Surrogate-model predictions

Formula & Case & Theory & Result \\
\hline
wurtzite GaN & single Be interstitial as a nearest neighbour of interstitial N & ML-HSE06 & binding energy (positive if they attract) (Fermi level at the conduction band's bottom) 2.66 eV \\
monoclinic HfO2 & nearest-neighbour pair of the W_Hf substitutional defect and W substituting for Hf & ML-HSE06 & binding energy associated with W_Hf(+1) + W_Hf(+2) → W_Hf–W_Hf(+3) -0.14 eV \\